Predictions of a model fitted to DFT (not simulated directly).

melt-quenched amorphous Al0.62Si0.38O1.495N0.13 was studied in ML-hybrid DFT (HSE06) (remark: a learned potential made the glass), where its estimated energy gap including band tails equals 4.81 eV.